We used a machine-learned model to estimate what the named method would give for every value below; these are not calculations or measurements. Some random noise has been added.

With the ML-estimated r2SCAN functional, the segregation energy per atom (most stable interface position minus a position inside the semiconductor) for In substituting for Si at the plane of contact between amorphous HfTiO4 and Si(001) (remark: an idealized interface; a learned potential made the glass) works out to about -0.5 eV.
What does ML-estimated r2SCAN give for the interface segregation energy (lowest-energy interface site minus semiconductor bulk site) of In at a site normally held by Ge at the interface between BaSi (relaxed from COD 2311051) and Ge(111) (remark: an idealized interface)? -0.76 eV.
If ML-estimated r2SCAN is used for a single Zn interstitial placed at the Yb-on-Ge(111) interface (remark: an idealized interface), the resulting interface segregation energy is -3.0 eV.
Entry for the ScIn3/Si(001) interface with a substitutional Zn atom (remark: an idealized interface): ML-estimated r2SCAN interfacial dopant segregation energy = -2.2 eV.
We consider one Mo atom in an interstitial position at the interface that Si(110) forms with Au (fcc) (remark: an idealized interface), for which the ML-estimated r2SCAN segregation energy per atom (most stable interface position minus a position inside the semiconductor) is -1.3 eV.
In the case of O at an interstitial site at the interface between CoSi2 and Si(111) (remark: an idealized interface), the interface segregation energy from ML-estimated r2SCAN is -0.6 eV.
The ML-estimated r2SCAN functional places the best-site segregation energy for Bi substituting for Si at the interface between Pb (fcc) and Si(001) (remark: an idealized interface) at -2.1 eV.
